crystal, space group, theory, remark, result
Br1 Lu1 O6 Si1 W1, P4/nmm, ML-r2SCAN meta-GGA, -, formation energy per atom -2.7 eV per atom
Bi2 Ca1 Na2 Nb4 O15, Cmc2₁, ML-r2SCAN meta-GGA, -, effective mass (holes) 4 m0
GaN/Zn₀.₇₅Mg₀.₂₅O interface on ZnO(0001), -, ML-HSE06+SOC, this method failed a lab check, valence band offset of GaN with respect to Mg₀.₂₅Zn₀.₇₅O 0.2 eV
Ce1 K1 Te6 Th1, Amm2, ML-DFT (PBEsol), -, shear modulus of elasticity 16 GPa